Neural-network predictions for possibly hypothetical materials (not first-principles results)

Q: What does ML-r2SCAN give for tetragonal Sc8Al2IrRh4O7 (I4/mmm)?
A: The vib. free energy (600 K) is -76 meV atom⁻¹.